Every entry in this file is a machine-learned estimate of what the listed functional would return, not a calculated or measured result. Some random noise has been added.

Note that the ML-estimated HSE binding energy (positive = bound) for neutral pair from neutral constituents for the manganese–beryllium complex (Mnᵢ–Be_Zn) in B4 zinc oxide is about 1.3 eV.
For the H_Sb–Zn_Ga center in GaSb (gallium(III) antimonide), we find the ML-estimated HSE binding energy (positive if they attract) (between neutral defects) to be 0.9 eV.
Our ML-estimated HSE estimate of the E$_b$ for neutral defects (energy cost of separating the pair) for the molybdenum-vacancy pair ($\mathrm{Mo_{Si}}$–$\mathrm{Vac_{Si}}$) in zircon-type HfO$_4$Si is 4.0 eV.
Estimated binding energy (positive if they attract) (between neutral defects) for the arsenic-vacancy pair (As_Sn–V_O) in α-tin monoxide (ML-estimated HSE): 0.59 eV.
According to ML-estimated HSE, the association energy for neutral pair from neutral constituents (positive if bound) for the Nb–Hf complex (Nb_Zr–Hf_Zr) in baddeleyite (zirconia) equals 0.33 eV.
The ML-estimated HSE number for the complex binding energy for neutral defects (positive means attraction) of a nickel interstitial defect next to a silver-on-titanium substitution in anatase TiO2 is 4.1 eV.
For As on P's site next to Sn on In's site in zinc-blende InP (F-43m), the E_bind for neutral pair from neutral constituents (isolated defects minus complex) expected from ML-estimated HSE is 0.4 eV.
Turning to an extra nickel atom on the monolayer in the first coordination shell of bromine occupying one Se site in WSe2 monolayer, the ML-estimated HSE neutral-pair binding energy amounts to 1.94 eV.
In this work, the binding energy of the complex (positive means attraction) for neutral pair from neutral constituents for Bi at the N position next to As at the Al position in aluminium nitride at the ML-estimated HSE level is 1.1 eV.
Evaluating the pair binding energy (neutral defects, positive if bound) for Ag on Sr's site next to C on O's site in tetragonal SrTiO3 (I4/mcm) with ML-estimated HSE gives about 0.5 eV.
